| Crystal | Space group | Case | Functional | Remark | Result |
|---|---|---|---|---|---|
| Ba(OH)I | Pnma | - | ML-r2SCAN | - | isochoric specific heat capacity (298 K) 0.285 J g⁻¹ K⁻¹ |
| ZrMnIn$_2$Ge$_2$Mo$_{18}$ | P-1 | - | ML-r2SCAN | - | imaginary part of the dielectric constant due to interband transitions at 0.5 eV 98 |
| MgBeSn$_2$As$_4$ | I-4 | Sc-on-Mg substitution | ML-HSE06 | further charges may be stable | E$_{CBM}$ - E(+/0) 0.00 eV |
| Ga2VO4 | P2/m | - | ML-r²SCAN+U+rVV10 | - | maximum local moment m$_{max}$ 2.12 Bohr magnetons |